TcTeO6F (P21/c) | ML-r2SCAN+rVV10 | estimated band-gap energy 2.68 eV